Q: What does ML-r²SCAN give for the a-SiO2/a-HfO2 heterostructure with a ternary oxide interlayer of 75 cation% Ce and 25 cation% La (remark: a learned potential made the glass; this method failed a lab check; the HfO2 is largely crystalline)?
A: The Vth change is -0.509 V.